amorphous Si0.49B0.29Al0.12Zn0.1O1.695
functional: ML-r2SCAN with HSE06's shift
remark: a learned potential made the glass; this method failed a lab check
predicted optical band gap (Tauc): 6.1 eV

Al0.875Ga0.125N/In0.125Al0.875N on AlN(0001)
functional: ML-HSE06+SOC
remark: this method failed a lab check
band offset VBM(Al0.875Ga0.125N) − VBM(In0.125Al0.875N): -0.3 eV

MgAs2 [I4122, #98], Fe at the As position
functional: ML-r2SCAN with HSE06 band edges
remark: further charges may be stable
(+/0) charge transition level above the VBM: 0.4 eV

SrHfBr6 [C2/m, #12], (010) face
functional: ML-r2SCAN+rVV10
surface formation energy: 0.2 J/m²

monolayer MoSSe (S side down) on AuAl2(111)
functional: ML-r2SCAN+rVV10 with HSE06 band edges
remark: this method failed a lab check
n-type barrier height: 0.4 eV

YMg3AsP2 [P-1, #2]
functional: ML-r²SCAN
average linear thermal expansion coefficient at 300 K: 11 10⁻⁶/K

elemental gallium [Fm-3m, #225], dilute limit of Co doping
functional: ML-r²SCAN
E_sol relative to the pure solute element: 0.2 eV

K-doped Mo at 900 K
functional: ML-r²SCAN
grain-boundary segregation free energy ΔG_seg: -2.2 eV

Na2ZnS2 [P3m1]
functional: ML-r²SCAN
electronic dielectric constant: 4.3

YCu2Ga2 [I4/mmm, #139], (103) face
functional: an ML model of the study of adsorption in HSE06 (starting from r2SCAN+rVV10's structures)
Ead of H using HSE06: -0.3 eV

C14H18N2O3S [P-1, #2]
functional: ML-HSE
electronic dielectric constant: 2.8

lithium aluminium amide [P21/c, #14]
functional: ML-r²SCAN
average linear thermal expansion coefficient at 300 K: 24 10⁻⁶/K

Ra2GdNbO6 [Fm-3m]
functional: ML-r²SCAN
electronic dielectric constant: 4.6

ThCoSn12S18 [P-1, #2]
functional: ML-HSE06+D3
ΔHf: -0.6 eV per atom

LiCa2Ni3H9 [P-3m1]
functional: ML-r²SCAN
intrinsic resistivity at 300 K: 4.5 μΩ·cm

a-Al2O3–TiPb interface
functional: ML-r²SCAN
remark: a learned potential made the glass; this method failed a lab check
EWF: 4.1 eV

Co2TcAl [Fm-3m, #225], (110) face
functional: ML-r²SCAN
surface formation energy: 2.5 J/m²

tetragonal beta-bismuth trioxide, F at the O position
functional: ML-DD-RSH-CAM
remark: further charges may be stable
(+/0) charge transition level above the VBM: 3.3 eV

ScMo2O6 [P21/c, #14]
functional: ML-r2SCANh
ΔHf: -2.6 eV per atom

NaCoGeO4 [P2/m, #10], (001) face
functional: ML-r²SCAN
valence band maximum below the vacuum level: 2.3 eV

Ba5Mo4SbO8F21 [P1, #1]
functional: ML-r²SCAN
predicted E_gap: 3.0 eV

NiCo2MnNb2O9 [P-3, #147]
functional: ML-r2SCAN+rVV10
predicted E_gap: 1.1 eV

CaLa2Nb3In2S10 [C2, #5]
functional: ML-HSE
predicted E_gap: 0.2 eV

amorphous Bi53Co47 oxide
functional: ML-r2SCAN+rVV10
remark: a learned potential made the glass
dens.: 7.8 g/cm^3